Estimates from a network trained on simulations (not simulated directly):

AlGaAs2 with an a-Si0.7Hf0.3O1.71Au0.19 overlayer by ML-r²SCAN with hybrid band edges (remark: a learned potential made the glass; this method failed a lab check) → ΔE_c (Si0.7Hf0.3O1.71Au0.19 relative to AlGaAs2) 1.82 eV
Ba6Sc2Mo3O18 (barium scandium molybdenum oxide) (R-3m) by ML-r²SCAN (remark: without LO-TO splitting) → highest-frequency Γ mode without LO–TO splitting 844 cm⁻¹
WO2(SeO3) (P2_1/c) by ML-r²SCAN → low-frequency dielectric constant 18.9
Ca3Zn21Ti4O32 (calcium zinc titanium oxide) (Cmmm) by ML-HSE → estimated electronic band gap 3.21 eV
K4W3Mo3O20 (potassium tungsten molybdenum oxide) (P2_1) by ML-r²SCAN and HSE06 → high-frequency dielectric constant 3.29
Ni(111) on TiO2-ended BaTiO3(001) (cubic perovskite structure) by ML-r²SCAN+rVV10 with HSE06 band edges → Φ_Bn 0.14 eV
Ta4Si2W8CN9 (P-4m2) by ML-r²SCAN (remark: without LO-TO splitting) → highest-frequency Γ mode without LO–TO splitting 765 cm⁻¹
MgBa7S8 (magnesium barium sulfide) (F-43m), (100) face, from the bulk band edges by ML-r²SCAN → IP 4.56 eV
SrTiSi2O7 (C2), Mn-for-Ti substitution by an ML model of the study of a defect (r²SCAN, against HSE06's band edges, with one trapped carrier's self-interaction removed) (remark: further charges may be stable) → ΔE_f of the defect at midgap under optimal growth conditions for its formation 0.37 eV
Y4Mn4Te5Se5 (P-4m2) by ML-r²SCAN+rVV10 → electron effective mass m* 0.71 m_0
ZnS0.125Se0.375Te0.5/In0.125Al0.625Ga0.25P heterojunction on a (001) In0.25Al0.75P substrate by ML-HSE06+SOC (remark: this method failed a lab check) → valence band discontinuity ΔE_v (positive if higher in ZnS0.125Se0.375Te0.5) 0.61 eV
KAuO2(011)/hexagonal MoTe2(0001) heterojunction by ML-r²SCAN+rVV10 with HSE06 band edges → valence band discontinuity ΔE_v (positive if higher in KAuO2) -1.06 eV